1. HfO2 with an AlTa overlayer: ML-r²SCAN (remark: a learned potential made the glass) unrelaxed work of separation 2.23 J/m²
2. In1 Mg1 O5 P1 in P-1, neutral Va(O) defect, O-rich regime: ML-r²SCAN formation energy 4.44 eV
3. Ca1 H6 Pt1 in R-3m: ML-r²SCAN hole mass 0.51 m_e
4. Ga3 Mg2 Si6 Sr5 in R-3m: ML-r²SCAN plasma frequency 2.38 eV
5. Co3 Nb4(11-20) slab in R-3: ML-r²SCAN surface energy 2.55 J/m2
6. Li1 P1 Sr1 in P63/mmc: ML-r²SCAN electronic permittivity by r2SCAN 6.94
7. amorphous SiO2-MgO-Ta2O5 (molar ratio 83.3:12.5:4.2): ML-r²SCAN (remark: a learned potential made the glass) formation energy -2.90 eV/atom
8. Ba1 Ca6 Mg6(0001) slab in R3m: ML-r²SCAN surface energy 0.52 J/m2
9. GaN with a Sn0.6Ga0.4O1.8 overlayer: ML-r²SCAN with hybrid band edges (remark: a learned potential made the glass; this method failed a lab check) electron barrier -0.88 eV
10. Au2Bi on BP(001): ML-r²SCAN with HSE06 band edges (remark: this method failed a lab check) electron barrier 1.13 eV
11. Cr4 Cu8 Ge7 O24 in P2/m: ML-r²SCAN+U hole mass 8.8 m_e
12. As4 Se7 Sn1 in P-3m1: ML-r²SCAN bulk modulus 31.3 GPa
13. amorphous Co61Fe23K11Zr5: ML-r²SCAN (remark: a learned potential made the glass) formation energy 0.16 eV/atom
14. BiSeCl in R-3m, (0001) surface: ML-r²SCAN+rVV10 ionization energy 6.80 eV
15. CuAu(101) coating on KBr(001): ML-r²SCAN+rVV10 (remark: this method failed a lab check) work of separation 0.44 J/m²
16. Al1 O5 Sb1 Ti1(111) slab in Pbam: ML-r²SCAN+U surface energy 0.85 J/m2
17. Cd1 In5 Rh6(151) slab in Cmmm: ML-r²SCAN surface energy 1.42 J/m2
18. Hg0.5625Mg0.4375S0.5625Te0.4375/CdxMg1−xS (x = 0.875) heterostructure, coherently strained to (001)-oriented Ge: ML-HSE06 with spin–orbit coupling (remark: this method failed a lab check) hole barrier from the first layer into the second 1.26 eV
19. Mg2 Ni3 O8 in C2/m: ML-r²SCAN, quasi-harmonic to first order mean linear thermal expansion at 300 K by r2SCAN 6.1 10⁻⁶/K
20. ThMo2O8 in Pmn21: ML-r²SCAN shear modulus 22.0 GPa
21. β-Al1.25In0.25Ga0.5O3/β-AlInxGa1−xO3 (x = 0.25) heterostructure, coherently strained to (−201)-oriented β-Ga2O3: an ML model of a dielectric-dependent hybrid with spin–orbit coupling (remark: this method failed a lab check) electron barrier from the first layer into the second -0.14 eV
22. Ni1 O18 Ti8 in C2/m: ML-HSE electronic permittivity 6.45
23. Ba3 Hg2 Sb4 in C2/m: ML-r²SCAN+rVV10, from the Fermi surface mean plasma frequency 1.25 eV
24. RuZn3/N-terminated diamond(111): ML-r²SCAN with HSE06 band edges (remark: this method failed a lab check) electron barrier 0.76 eV
25. LaIr2/diamond(110): ML-r²SCAN with HSE06 band edges (remark: this method failed a lab check) electron barrier 4.07 eV
26. GeSe2 homobilayer: ML-r²SCAN+rVV10 (remark: this method failed a lab check) work of separation 0.262 J/m²
27. Bi4 Se3 Te3(02-21) slab in R3m, from the bulk band edges: ML-r²SCAN ionization energy 5.04 eV
28. Rb2Ba2GaSiP11 in C2/c: ML-r²SCAN+rVV10 bulk modulus 29.4 GPa
29. AgSO3·2H2O in P21/c, (001) surface, from the bulk band edges: ML-HSE ionization energy 7.49 eV
30. Sr2MgSb2 in Cc: ML-HSE estimated band gap 1.42 eV
31. BiPd2Se3 homobilayer: ML-r²SCAN+rVV10 (remark: this method failed a lab check) work of separation 0.565 J/m²
32. Tl(0001) coating on ZrO2-terminated BaZrO3(001): ML-r²SCAN+rVV10 (remark: this method failed a lab check) work of separation 0.59 J/m²